Learned estimates of DFT results for possibly hypothetical materials:

La2TeO5 in P21/c, monoclinic / ML-DFT-HSE06 / estimated band-gap energy 4.09 eV
ErThFe2Co2O2 in Pmm2, orthorhombic / ML-DFT-HSE06 (remark: 4f levels left out) / estimated band-gap energy 0.00 eV
KAcS2 in R-3m, rhombohedral, (10-14) surface / ML-r2SCAN+rVV10 / E_vac − E_VBM 4.82 eV
K2BiAsSe4 in P-1 / ML-r2SCAN+rVV10 / enthalpy of formation -0.79 eV per atom